Estimated by a model fitted to DFT

Within ML-estimated HSE06 hybrid DFT, a copper interstitial adjacent to zirconium-site silicon (Cu_i–Si_Zr) in m-zirconium dioxide is found to have a binding energy (positive if they attract) (Si_Zr(0) + Cu_i(-1) → Si_Zr–Cu_i(-1)) of 1.6 eV.

Titanium-site zirconium adjacent to titanium-site boron (Zr_Ti–B_Ti) in rutile titania was studied in ML-HSE06 hybrid DFT, where its binding energy (positive if they attract) (B_Ti(0) + Zr_Ti(0) → B_Ti–Zr_Ti(0)) equals 0.08 eV.

Within ML-estimated HSE06 hybrid DFT, oxygen-site sulfur adjacent to oxygen-site carbon (S_O–C_O) in α-aluminum oxide (space group R-3c) is found to have a binding energy (positive if they attract) (C_O(+3) + S_O(0) → C_O–S_O(+3)) of 1.52 eV.

Within ML-predicted HSE06 hybrid DFT, hafnium-site strontium adjacent to hafnium-site lithium (Sr_Hf–Li_Hf) in monoclinic hafnia is found to have a binding energy (positive if they attract) (Fermi level at the host's own trapped hole's level) of 0.34 eV.

Nitrogen-site iodine adjacent to gallium-site boron (I_N–B_Ga) in alpha-gallium(III) nitride was studied in ML-estimated HSE06 hybrid DFT, where its binding energy (positive if they attract) (between neutral defects) equals 1.51 eV.

Cu on Ga's site next to La on Ga's site in beta-Ga2O3 (space group C2/m) was studied in surrogate HSE06 hybrid DFT (remark: shallow levels aren't counted), where its transition level below conduction band (0/-1) equals 2.38 eV.

Within ML-estimated HSE06 hybrid DFT, a copper interstitial adjacent to zinc-site iron (Cu_i–Fe_Zn) in zinc telluride (space group F-43m) is found to have a binding energy (positive if they attract) (between neutral defects) of 0.27 eV.

Tin-site lutetium adjacent to tin-site aluminum (Lu_Sn–Al_Sn) in rutile stannic oxide (space group P4_2/mnm) was studied in ML-HSE06 hybrid DFT, where its binding energy (positive if they attract) (Al_Sn(0) + Lu_Sn(0) → Al_Sn–Lu_Sn(0)) equals 0.92 eV.